1. Te0.84Ta0.16O2.08 glass: ML-r²SCAN+rVV10 (remark: a learned potential made the glass) density 5.92 g/cm³
2. As37P9Sb32Te22 glass: ML-r²SCAN+rVV10 (remark: a learned potential made the glass) density 5.51 g/cm³
3. amorphous Zn55Ga22In12Mo11 oxide: ML-r²SCAN+rVV10 (remark: a learned potential made the glass) density 5.76 g/cm³
4. amorphous Ru85Ta15 oxide: ML-r²SCAN+rVV10 (remark: a learned potential made the glass) density 6.21 g/cm³
5. As20Te71Ti9 glass: ML-r²SCAN+rVV10 (remark: a learned potential made the glass) density 5.41 g/cm³
6. Ta0.55W0.45O2.725 glass: ML-r²SCAN+rVV10 (remark: a learned potential made the glass) density 6.33 g/cm³
7. Ge70S12Sb10Si8 glass: ML-r²SCAN+rVV10 (remark: a learned potential made the glass) density 4.85 g/cm³
8. Ge17Sb9Se69Te5 glass: ML-r²SCAN+rVV10 (remark: a learned potential made the glass) density 4.49 g/cm³
9. amorphous Pd68Y22Nb10 oxide: ML-r²SCAN+rVV10 (remark: a learned potential made the glass) density 5.79 g/cm³
10. non-crystalline B21Fe55Ti24: ML-r2SCAN (remark: a learned potential made the glass) density 6.40 g/cm³
11. K13Sb10Se66Te11 glass: ML-r²SCAN+rVV10 (remark: a learned potential made the glass) density 4.67 g/cm³
12. amorphous Al61La39 oxide: ML-r²SCAN+rVV10 (remark: a learned potential made the glass) density 4.61 g/cm³